Machine-learning estimates, not calculations

* TaB(001) [Cmcm]/RbLuSe₂(101̄4) [R3̄m] interface: estimated r2SCAN+rVV10 (remark: this method failed a lab check: work of separation) work of separation 1 J/m²
* ScNi₂(100) [Fd3̄m]/La₃TaO₇(100) [Cmcm] interface: estimated r2SCAN+rVV10 (remark: this method failed a lab check: work of separation) work of separation 2.28 J/m²
* NdMg₂(111) [Fd3̄m]/TiRe(100) [Pm3̄m] interface: estimated r2SCAN+rVV10 work of separation 3.69 J/m²
* TaIr₃(111) [Pm3̄m]/LaH₂(111) [Fm3̄m] interface: estimated r2SCAN+rVV10 work of separation 2.98 J/m²
* TaIr₃(100) [Pm3̄m]/WN(101̄2) [P6̄m2] interface: estimated r2SCAN+rVV10 work of separation 6.07 J/m²
* SrSb₂O₆(101̄1) [P3̄1m]/GaF₃(011̄2) [R3̄c] interface: estimated r2SCAN+rVV10 work of separation 1.09 J/m²
* Pd(111) [Fm3̄m]/Nb₂Se₉(010) [P1̄] interface: estimated r2SCAN+rVV10 (remark: this method failed a lab check: work of separation) work of separation 1.83 J/m²
* ZnSnAs₂(100) [I4̄2d]/InS(100) [Pnnm] interface: estimated r2SCAN+rVV10 work of separation 0.28 J/m²
* Mo₃Ge(100) [Pm3̄n]/MgPd(100) [Pm3̄m] interface: estimated r2SCAN+rVV10 work of separation 3.6 J/m²
* Cu₁₅Si₄(110) [I4̄3d]/NdPdBi(110) [F4̄3m] interface: estimated r2SCAN+rVV10 (remark: this method failed a lab check: work of separation) work of separation 2.17 J/m²
* Fm-3m Cu(111) on I-42d AgAlS2(101): estimated r2SCAN+rVV10 (remark: this method failed a lab check: work of separation) work of separation 1.45 J/m²
* RaF₂(111) [Fm3̄m]/FeGa₃(111) [P4₂/mnm] interface: estimated r2SCAN+rVV10 work of separation 1.02 J/m²
* MoSi₂(110) [I4/mmm]/Ga(100) [Cmce] interface: estimated r2SCAN+rVV10 work of separation 2.24 J/m²
* I4/mcm Co2B(211) on P63/mmc MnTe(10-12): estimated r2SCAN+rVV10 (remark: this method failed a lab check: work of separation) work of separation 1.72 J/m²
* Tm(0001) [P6₃/mmc]/BaAgSb(0001) [P6₃/mmc] interface: estimated r2SCAN+rVV10 (remark: this method failed a lab check: work of separation) work of separation 1.02 J/m²
* P-6m2 MoC(11-20) on Pna21 ZnGeN2(010): estimated r2SCAN+rVV10 (remark: this method failed a lab check: work of separation) work of separation 3.04 J/m²
* Cd(101̄1) [P6₃/mmc]/SrS₂(001) [I4/mcm] interface: estimated r2SCAN+rVV10 (remark: this method failed a lab check: work of separation) work of separation 1.44 J/m²
* Sr(001) on BaSO4(100) (baryte structure): estimated r2SCAN+rVV10 (remark: this method failed a lab check: a work of adhesion's change between two substrates) work of separation 0.9 J/m²
* PdCoO₂(0001) [R3̄m]/CrO₂(100) [P4₂/mnm] interface: estimated r2SCAN+rVV10 work of separation 2.23 J/m²
* LaSb(100) [Fm3̄m]/TiN(100) [Fm3̄m] interface: estimated r2SCAN+rVV10 work of separation 0.93 J/m²
* Pt(001) deposited on B-ended ZrB₂(0001): estimated r2SCAN+rVV10 (remark: this method has passed no lab check, and failed one on pairs that react) work of separation 5.03 J/m²
* Pb(100) [Fm3̄m]/TeO₃(011̄2) [R3̄c] interface: estimated r2SCAN+rVV10 (remark: this method failed a lab check: work of separation) work of separation 2.65 J/m²
* FePt(100) [P4/mmm]/Ta₂N(0001) [P3̄1m] interface: estimated r2SCAN+rVV10 work of separation 6.11 J/m²
* Cr₂AlC(0001) [P6₃/mmc]/MnPd(001) [P4/mmm] interface: estimated r2SCAN+rVV10 work of separation 4.75 J/m²